Estimated by a model fitted to DFT

- Fm-3m Cs2GeF6(111) on R-3 CaSnO3(0001): ML-estimated r2SCAN+rVV10 work of separation 0.5 J/m²
- cubic HfRu(110)/bcc Ra(110): ML-estimated r2SCAN+rVV10 work of separation 1.8 J/m²
- orthorhombic InBr(110)/orthorhombic Ag₂SiO₃(010): ML-estimated r2SCAN+rVV10 work of separation 1 J/m²
- orthorhombic ScGe₂(021)/orthorhombic V₆Si₅(011): ML-estimated r2SCAN+rVV10 work of separation 2.6 J/m²
- cubic Li₂AgSb(100)/tetragonal CdZnTe₂(100) [zincblende (110)]: ML-estimated r2SCAN+rVV10 work of separation 0.7 J/m²
- cubic TiIr₃(110)/tetragonal ZnSnP₂(110): ML-estimated r2SCAN+rVV10 (remark: this method failed a lab check: work of separation) work of separation 3.9 J/m²
- anti-ThCr2Si2-type La₂BiO₂(103)/rhombohedral CdCN₂(112̄0): ML-estimated r2SCAN+rVV10 (remark: this method failed a lab check: work of separation) work of separation 1 J/m²
- CsCl-type ThTe(111)/hexagonal LaCu₂(0001): ML-estimated r2SCAN+rVV10 work of separation 2.3 J/m²
- tetragonal SrGa₄(112)/cubic ScNiSb(110): ML-estimated r2SCAN+rVV10 (remark: this method failed a lab check: work of separation) work of separation 1.8 J/m²
- orthorhombic FeAl₆(111)/rhombohedral Ba₃Nb₂O₈(011̄2): ML-estimated r2SCAN+rVV10 (remark: this method failed a lab check: work of separation) work of separation 1 J/m²
- La(111) on a caesium chloride-type RuSi(110) substrate: ML-estimated r2SCAN+rVV10 (remark: this method has passed no lab check, and failed one on pairs that react) work of separation 2.7 J/m²
- Pm-3m FeNi3(110) on Pm-3m NbO(100): ML-estimated r2SCAN+rVV10 work of separation 4.3 J/m²
- orthorhombic Pd₃B(010)/fluorite-type NiSi₂(111): ML-estimated r2SCAN+rVV10 work of separation 3.1 J/m²
- Cu₃Au(111) on a rock salt-type ScN(001) substrate: ML-estimated r2SCAN+rVV10 (remark: this method failed its lab check) work of separation 1.5 J/m²
- cubic AlSb(111)A/rhombohedral Ca₂PI(0001): ML-estimated r2SCAN+rVV10 work of separation 0.5 J/m²
- Pnma PtSi(011) on Pnma Ca3AsN(110): ML-estimated r2SCAN+rVV10 (remark: this method failed a lab check: work of separation) work of separation 1.5 J/m²
- hexagonal AlB₂(101̄2)/fcc Au(100): ML-estimated r2SCAN+rVV10 work of separation 2.6 J/m²
- Cmcm HfGe2(001) on R-3m RbLuSe2(10-14): ML-estimated r2SCAN+rVV10 (remark: this method failed a lab check: work of separation) work of separation 0.6 J/m²
- D03 Fe₃Si(110)/cubic Li₂Te(111): ML-estimated r2SCAN+rVV10 (remark: this method failed a lab check: work of separation) work of separation 0.8 J/m²
- cubic Laves phase ZrW₂(100)/rhombohedral NaInS₂(101̄4): ML-estimated r2SCAN+rVV10 (remark: this method failed a lab check: work of separation) work of separation 2.6 J/m²
- perovskite Ti₃AlN(110)/bcc Mo(100): ML-estimated r2SCAN+rVV10 work of separation 4.9 J/m²
- β′-TaRu(111)/tetragonal InGaP₂(100) [zincblende (110)]: ML-estimated r2SCAN+rVV10 (remark: this method failed a lab check: work of separation) work of separation 2.9 J/m²
- Ce(111) on HfO2(111) (baddeleyite structure): ML-estimated r2SCAN+rVV10 (remark: this method failed a lab check: a work of adhesion's change between two substrates) work of separation 1.9 J/m²
- P63/mcm Sc5Ge3(10-10) on Pnma BiCuS2(001): ML-estimated r2SCAN+rVV10 (remark: this method failed a lab check: work of separation) work of separation 3.1 J/m²